Values estimated by a neural network for known or invented materials.

We ran ML-r²SCAN on Ba2YGeS5 (Cmc21) and found that its Debye characteristic temperature is 269 K.
We ran ML-r²SCAN on In3Sr5S (P63/mcm, no. 193) and found that its Debye characteristic temperature is 195 K.
We ran ML-r²SCAN on Np2U2Fe3P10Ru3 (Cm, no. 8) and found that its Debye characteristic temperature is 398 K.
When Ir2SrGeSb (P-31m, no. 162) is calculated with ML-r²SCAN, the Debye characteristic temperature is 245 K.
When IrYAs2 (Cmcm, no. 63) is calculated with ML-r²SCAN, the Debye characteristic temperature is 242 K.
We ran ML-r²SCAN on MnPd3C4 (Immm, no. 71) and found that its Debye characteristic temperature is 432 K.
When Sc3AuN (C2/c) is calculated with ML-r²SCAN, the Debye characteristic temperature is 376 K.
When Al3MgSc5 (P63/mcm, no. 193) is calculated with ML-r²SCAN, the Debye characteristic temperature is 506 K.
When SnWSb2O8 (P4mm, no. 99) is calculated with ML-r²SCAN+U, the Debye characteristic temperature is 388 K.
When GaCo4Sc4 (C2/m, no. 12) is calculated with ML-r²SCAN, the Debye characteristic temperature is 325 K.
When U2Cr8Si5Ge3 (I4/m) is calculated with ML-r²SCAN, the Debye characteristic temperature is 437 K.
When Ga2Zn4Sr (Cmmm, no. 65) is calculated with ML-r²SCAN, the Debye characteristic temperature is 305 K.